Machine-learning estimates, not calculations

Calculations on Ag on Hf's site next to F on O's site in HfO2 (Pca21) with ML-estimated HSE06 yield an association energy (Ag_Hf′′′ + F_O′ -> (Ag_Hf–F_O)′′′′, > 0 is attractive) of 0.76 eV.